Estimates, from a fitted model

Columns: ML-estimated Debye θ [kelvin]; ML-estimated compression modulus [GPa]
Fe₀.₇₂Ni₀.₂₈, 400, 126
GaC₄, 570, 110
Pb0.6Sn0.4S0.79Te0.21, 190, 42.2
BaNi₂Te₉As₆P₂, 180, 29.3
NdFe₄Ge₁₂, 380, 114
K₃PrAs₂O₈, 340, 51
Mn₅Pb₂Al, 260, 62
RbDySe₂, 220, 39.8
Nd₂Mg, 190, 34.8
Lu₂AsS, 280, 96
Cr₃Ho, 350, 100
NaZrCuTe₃, 170, 32.4
SrCu₂As₁.₅Sb₀.₅ (I4/mmm), 230, 62
TmHg₂, 180, 75
AsNi₂Ga, 300, 134
Mn₃(SnAs₂)₂, 260, 51
BaAl₁.₉Fe₀.₁O₄, 430, 95
Cs₂Cr₃As₃, 180, 30.2
Re₇V₃, 340, 326
Ba₂Al₇Co, 360, 54
La₂Co₇, 240, 101
Ba2LiGaGe2, 240, 38.8
AlHfIr2, 310, 254
Pd₀.₈₃Ir₀.₁₇, 290, 209